Estimated by a model fitted to DFT

ML-predicted HSE06 gives substitutional Y on the Hf site directly beside the As-on-O substitution in monoclinic HfO2 (remark: shallow levels aren't counted) an energy of the +6/+4 transition above the valence band top of 1.09 eV. surrogate HSE06 predicts that the nearest-neighbour configuration of interstitial Cl and Ga occupying one Zr site in monoclinic ZrO2 has a binding energy when E_F lies at mid-gap of 0.84 eV. ML-predicted r2SCAN gives the +3 state of As on interstitial sites in SiC (4H) a migration barrier of 2.55 eV. ML-predicted HSE06 predicts that a single I atom replacing As as a nearest neighbour of a single Ga vacancy in zinc-blende GaAs in F-43m (remark: shallow levels aren't counted) has a location of ε(0/-1) above the valence band edge of 0.24 eV.